# Neural-network predictions for materials that may not exist

We ran ML-HSE06 on P2GaAlTe4 [C2] and found that its estimated band gap Eg is 1.1 eV.
We ran ML-HSE06 on CsTcF8 [P4/nmm] and found that its estimated band gap Eg is 2.5 eV.
When BaNb6Tl15S12Br31 [P-1] is calculated with ML-HSE06, the estimated band gap Eg is 2.2 eV.
When CaAl2SiO6 [Cc] is calculated with ML-HSE06, the estimated band gap Eg is 6.8 eV.